compound	space group	method	transverse speed of sound [km s⁻¹]
K3CoO5	#152	ML-r²SCAN	2.3
Nb26Cu9Si3Pt6	#7	ML-r²SCAN	2.8
YbSc15Al3SiPd	#12	ML-r²SCAN	3.0
RaAg2BiAs	P4/nmm	ML-r2SCAN+rVV10	1.6
Ag2Zn	#189	ML-r²SCAN	1.8
ordered ZnCdGeSe1.6S2.4	#82	ML-r²SCAN	2.2
Y3InGe4	P4/mbm	ML-r²SCAN	2.6
Mn3PtO6F18	#2	ML-r2SCAN+rVV10	1.9
MgHfRuIr	F-43m	ML-r²SCAN	2.6
CePd2In	#225	ML-r²SCAN	1.6
LiCu2(SeO4)2(OH)2	#12	ML-r²SCAN	2.5
Sr2MnNbO6	#139	ML-r2SCAN+U	4.0
YFe13	Ibam	ML-r²SCAN	3.1
Li2HgGeTe3S	#8	ML-r2SCAN+rVV10	1.6
Sb8Pt9Rh3Pb4	P4/mmm	ML-r²SCAN	1.6
Re3Sc3B4	#38	ML-r²SCAN	3.7
CaTiSn	#187	ML-r²SCAN	2.8
MnGeF6	#14	ML-r2SCAN+U	2.5
Ba3Sm2ScGaSe9	P-1	ML-r2SCAN+rVV10	2.1
CdErCuS3	#63	ML-r²SCAN	2.0
MgSc6Pb2O12	#1	ML-r²SCAN	3.2
Sc8PdAg2	#12	ML-r²SCAN	2.7
LaZn2Ga4	Cmmm	ML-r²SCAN	2.0
Nb2Zn2Ni6RuW4	#127	ML-r²SCAN	2.8